Estimates, from a fitted model

For each compound: ML-estimated volume per atom [Å³]; ML-estimated Debye temperature [K]
Rb2NaMn2H5C4O14 (space group P21/c) 11.79 353
AsSe4Y 26.1 209
MnRb3S14Sb3Si3 26.1 211
Ba2Nd0.82Mn0.18MoO6 14.98 375
cubic GaNaO8Rh4 (space group No. 216) 11.04 400
AgO4V2 11.24 384
SnCu2P2 17.12 297
Gd2NiC2 16.20 320
Mn2O2Pt 12.50 323
Al3H12Y 11.12 506
YTa2Rh9 15.08 381
As2O9ScSi 13.06 485
CoHOF 9.58 449
orthorhombic In2Ru2Yb3 (space group No. 71) 22.4 195
FeLi7O15Se2Si2 10.90 522
Lu2NiO5Sr 12.63 366